A fitted model's guesses for known or invented materials

At the ML-r2SCAN+rVV10 with HSE06 band edges level, the Tm_Cd defect in CdInPSe (space group R3m) (under the most favorable growth conditions for the defect) (remark: further charges may be stable) shows a defect formation enthalpy with the Fermi energy at midgap of 1.0 eV.